Estimated by a model fitted to DFT

surrogate HSE06 run on m-HfO2, single Ca atom replacing Hf next to Ag substituting for Hf finished: energy released by the reaction Ag_Hf(0) + Ca_Hf(-2) → Ag_Hf–Ca_Hf(-2) = 1.01 eV
estimated hybrid DFT (HSE06) run on La2O3 (P-3m1), vanadium migration by the interstitial mechanism, hexagonal, charge +3 finished: migration barrier = 1.52 eV